Rough figures, taken from calculations and perturbed at random

Cl on O's site next to Ga on Zr's site in monoclinic ZrO2 in P21/c was studied in approximate HSE06, where its Fermi-level-dependent binding energy at mid-gap equals 1.12 eV.
One Cl atom in place of a host O atom paired with one Zr atom in place of a host Ga atom at nearest-neighbour distance in beta-Ga2O3 was studied in approximate HSE06 (remark: the host may rearrange around Cl_O–Zr_Ga(0); at or just beyond a band edge in HSE06), where its transition level above valence band (+2/0) equals 4.98 eV.
Within approximate HSE06, Al on the Hf site next to a H interstitial in monoclinic HfO2 in P21/c is found to have a stabilization energy of the pair in Al_Hf(0) + H_i(+1) → Al_Hf–H_i(+1) of 0.5 eV.
Within approximate HSE06, the Ga_Al-V_Al complex in theta-Al2O3 in C2/m is found to have an energy gain upon Ga_Al(0) + v_Al(0) → Ga_Al–v_Al(0) of -0.43 eV.